Estimates for ideal, clean interfaces

With ML-predicted r²SCAN+rVV10, we obtain for hexagonal ScB2(11-20) grown on α-Mg3Sb2(10-11) (remark: this method failed a lab check: work of separation) a work of separation (WoS) of 1.72 J m-2. Calculations on cubic LuMg(110) grown on tetragonal Sm2O2Te(103) with ML-predicted r²SCAN+rVV10 (remark: this method failed a lab check: work of separation) yield a work of separation (WoS) of 1.65 J m-2. With ML-predicted r²SCAN+rVV10, we obtain for Be(0001) on CaSnO3(001) (orthorhombic perovskite structure) (remark: this method failed a lab check: a work of adhesion's change between two substrates) an interfacial cleavage energy of 2.65 J m-2. Calculations on cubic Ni3Ge(111) grown on trigonal BaMg2P2(0001) with ML-predicted r²SCAN+rVV10 (remark: this method failed a lab check: work of separation) yield a work of separation (WoS) of 1.58 J m-2. Calculations on Pm-3m PrMg(110) on Fm-3m LaMg3(110) with ML-predicted r²SCAN+rVV10 yield a work of separation (WoS) of 1.75 J m-2. With ML-predicted r²SCAN+rVV10, we obtain for Cu(001) in contact with α-cristobalite-structured SiO2(111) (remark: this method failed a lab check: a work of adhesion's change between two substrates) an interfacial cleavage energy of 0.82 J m-2. Calculations on hexagonal Pt2Ge(11-21) grown on hexagonal WN(0001) with ML-predicted r²SCAN+rVV10 yield a work of separation (WoS) of 4.58 J m-2. With ML-predicted r²SCAN+rVV10, we obtain for antifluorite Li2O(111) grown on hexagonal Na3As(0001) a work of separation (WoS) of 0.39 J m-2. Calculations on orthorhombic IrGe(001) grown on tetragonal Ti2N(111) with ML-predicted r²SCAN+rVV10 yield a work of separation (WoS) of 3.8 J m-2. With ML-predicted r²SCAN+rVV10, we obtain for orthorhombic Ca2Ge(100) grown on orthorhombic BaCl2(100) a work of separation (WoS) of 0.62 J m-2. Calculations on Co(0001) in contact with NaTaO3(001) with ML-predicted r²SCAN+rVV10 (remark: this method failed a lab check: a work of adhesion's change between two substrates) yield an interfacial cleavage energy of 1.27 J m-2. With ML-predicted r²SCAN+rVV10, we obtain for cubic ZrC(100) grown on tetragonal Ba2SnO4(001) (remark: this method failed a lab check: work of separation) a work of separation (WoS) of 0.64 J m-2. Calculations on C15 ZrW2(111) grown on rhombohedral Al2O3(01-12) with ML-predicted r²SCAN+rVV10 (remark: this method failed a lab check: work of separation) yield a work of separation (WoS) of 2.18 J m-2. With ML-predicted r²SCAN+rVV10, we obtain for β-PbF2(111) grown on hexagonal MoTe2(0001) a work of separation (WoS) of 0.27 J m-2. Calculations on Fm-3m Pt(110) on I4/mcm CoSn2(100) with ML-predicted r²SCAN+rVV10 yield a work of separation (WoS) of 3.51 J m-2. Calculations on bcc Mo(100) grown on orthorhombic V3B4(110) with ML-predicted r²SCAN+rVV10 yield a work of separation (WoS) of 5.38 J m-2. Calculations on monoclinic Sr2B2O5(001) grown on cubic Dy2O3(110) with ML-predicted r²SCAN+rVV10 yield a work of separation (WoS) of 2.05 J m-2. With ML-predicted r²SCAN+rVV10, we obtain for hexagonal NbAu2(11-20) grown on ZrSi2-type HfGe2(010) a work of separation (WoS) of 3.25 J m-2. With ML-predicted r²SCAN+rVV10, we obtain for monoclinic TiO(20-1) grown on anti-ThCr2Si2-type Gd2BiO2(001) a work of separation (WoS) of 2.44 J m-2. With ML-predicted r²SCAN+rVV10, we obtain for hexagonal SrPd5(10-10) grown on hexagonal Zn(0001) a work of separation (WoS) of 3.05 J m-2. With ML-predicted r²SCAN+rVV10, we obtain for tetragonal ZrSiS(001) grown on tetragonal BaMoO4(001) (remark: this method failed a lab check: work of separation) a work of separation (WoS) of 0.38 J m-2. Calculations on TiSi2(010) (Fddd) grown on hexagonal La(0001) with ML-predicted r²SCAN+rVV10 yield a work of separation (WoS) of 2.61 J m-2. Calculations on fcc Ag(111) grown on bcc Cs(110) with ML-predicted r²SCAN+rVV10 yield a work of separation (WoS) of 0.77 J m-2. Calculations on tetragonal Ga2Te5(100) grown on monoclinic LaNbO4(22-1) with ML-predicted r²SCAN+rVV10 yield a work of separation (WoS) of 0.53 J m-2. With ML-predicted r²SCAN+rVV10, we obtain for L12 Ni3Si(100) grown on cubic ZrRu(100) a work of separation (WoS) of 4.77 J m-2. With ML-predicted r²SCAN+rVV10, we obtain for B2 ErMg(110) grown on tetragonal MoO2(001) a work of separation (WoS) of 3.46 J m-2. With ML-predicted r²SCAN+rVV10, we obtain for hexagonal PtSn(10-10) grown on tetragonal LaOF(101) (remark: this method failed a lab check: work of separation) a work of separation (WoS) of 0.65 J m-2. Calculations on hexagonal NbB2(10-11) grown on 1T'-MoTe2(001) with ML-predicted r²SCAN+rVV10 yield a work of separation (WoS) of 0.65 J m-2. With ML-predicted r²SCAN+rVV10, we obtain for tetragonal Ba2Nb5O9(001) grown on spinel ZnRh2O4(100) (remark: this method failed a lab check: work of separation) a work of separation (WoS) of 3.16 J m-2. With ML-predicted r²SCAN+rVV10, we obtain for hexagonal Zr5Al3C(10-10) grown on hexagonal Ta2AlC(0001) a work of separation (WoS) of 4.42 J m-2. Calculations on L10 MnPt(101) grown on L10 NbIr(101) with ML-predicted r²SCAN+rVV10 yield a work of separation (WoS) of 4.44 J m-2. With ML-predicted r²SCAN+rVV10, we obtain for spinel ZnRh2O4(100) grown on tetragonal MgSiAs2(001) a work of separation (WoS) of 3.57 J m-2.